# ML estimates for known or invented materials (not simulated directly)

compound & symmetry & method & band gap pressure coefficient [meV/GPa] \\
\hline
ordered CaTe$_{0.2}$Se$_{0.8}$ & I4/m & ML-r2SCAN+rVV10 & -51 \\